Estimated by a model fitted to DFT

Within estimated r2SCAN+rVV10, orthorhombic HfSi<sub>2</sub>(010) deposited on monoclinic MgV<sub>2</sub>O<sub>6</sub>(001) (remark: this method failed a lab check: work of separation) is found to have an interfacial work of separation of 2.13 J m-2.
hexagonal TaSi<sub>2</sub>(10-10) deposited on cubic CdTe(100) was studied in estimated r2SCAN+rVV10 (remark: this method failed a lab check: work of separation), where its interfacial work of separation equals 1.31 J m-2.
cubic LaMg<sub>2</sub>(111) deposited on cubic Nb<sub>3</sub>Te(111) was studied in estimated r2SCAN+rVV10, where its interfacial work of separation equals 2.4 J m-2.
Fd-3m LaMg2(100) on Fm-3m TiN(100) was studied in estimated r2SCAN+rVV10, where its interfacial work of separation equals 1.82 J m-2.
Within estimated r2SCAN+rVV10, TaN(10-10) [P-62m] deposited on tetragonal YPO<sub>4</sub>(110) (remark: this method failed a lab check: work of separation) is found to have an interfacial work of separation of 2.43 J m-2.
hexagonal Ru<sub>7</sub>B<sub>3</sub>(10-10) deposited on tetragonal Na<sub>2</sub>HgO<sub>2</sub>(001) was studied in estimated r2SCAN+rVV10 (remark: this method failed a lab check: work of separation), where its interfacial work of separation equals 0.98 J m-2.
Within estimated r2SCAN+rVV10, orthorhombic Y<sub>3</sub>Ge<sub>5</sub>(010) deposited on cubic TbAs(100) is found to have an interfacial work of separation of 1.16 J m-2.
Within estimated r2SCAN+rVV10, hexagonal ScB<sub>2</sub>(11-20) deposited on orthorhombic TaB(111) is found to have an interfacial work of separation of 4.14 J m-2.